Surrogate-model predictions

We ran ML-predicted r2SCAN+rVV10 on orthorhombic InS(101) grown on orthorhombic Li2PdO2(001) and found that its work of separation (WoS) is 0.54 J/m^2.
We ran ML-predicted r2SCAN+rVV10 on cubic Ir(111) grown on tetragonal Y2Ge2O7(001) (remark: this method failed a lab check: work of separation) and found that its work of separation (WoS) is 1.19 J/m^2.
We ran ML-predicted r2SCAN+rVV10 on Pd(111) on Ga2O3(11−20) (corundum structure) (remark: this method failed a lab check: a work of adhesion's change between two substrates) and found that its interfacial cleavage energy is 1.49 J/m^2.
We ran ML-predicted r2SCAN+rVV10 on cubic YP(100) grown on trigonal TiS2(0001) (remark: this method failed a lab check: work of separation) and found that its work of separation (WoS) is 0.7 J/m^2.
We ran ML-predicted r2SCAN+rVV10 on tetragonal MnAl(001) grown on tetragonal Nb3Si(100) and found that its work of separation (WoS) is 4.08 J/m^2.
We ran ML-predicted r2SCAN+rVV10 on cubic ScSb(100) grown on cubic GaN(100) (remark: this method failed a lab check: work of separation) and found that its work of separation (WoS) is 2.39 J/m^2.
We ran ML-predicted r2SCAN+rVV10 on bcc Mo(110) grown on orthorhombic ZrTe5(021) and found that its work of separation (WoS) is 2.15 J/m^2.
We ran ML-predicted r2SCAN+rVV10 on hexagonal Hf(10-10) grown on B27-TiB(101) and found that its work of separation (WoS) is 5.07 J/m^2.
We ran ML-predicted r2SCAN+rVV10 on tetragonal Ba2ZnN2(110) grown on tetragonal GeO2(110) and found that its work of separation (WoS) is 1.05 J/m^2.
We ran ML-predicted r2SCAN+rVV10 on D022 NbGa3(112) grown on cubic LaN(100) (remark: this method failed a lab check: work of separation) and found that its work of separation (WoS) is 1.87 J/m^2.
When anti-ThCr2Si2-type Gd2BiO2(001) grown on chalcopyrite CuInTe2(110) is calculated with ML-predicted r2SCAN+rVV10 (remark: this method failed a lab check: work of separation), the work of separation (WoS) is 1.79 J/m^2.
We ran ML-predicted r2SCAN+rVV10 on an Al(001) coating on α-MoB-type MoB(110) (remark: this method has passed no lab check, and failed one on pairs that react) and found that its interfacial cleavage energy is 3.05 J/m^2.
We ran ML-predicted r2SCAN+rVV10 on bcc W(110) grown on monoclinic Ni3Sn4(20-1) and found that its work of separation (WoS) is 3.39 J/m^2.
When Fm-3m Al(110) on F-43m TaRuSb(110) is calculated with ML-predicted r2SCAN+rVV10 (remark: this method failed a lab check: work of separation), the work of separation (WoS) is 2.51 J/m^2.
When trigonal SiTe2(10-10) grown on rhombohedral NaLuS2(0001) is calculated with ML-predicted r2SCAN+rVV10 (remark: this method failed a lab check: work of separation), the work of separation (WoS) is 0.41 J/m^2.
When rhombohedral HgIn(01-12) grown on tetragonal TaMoN(001) is calculated with ML-predicted r2SCAN+rVV10, the work of separation (WoS) is 1.3 J/m^2.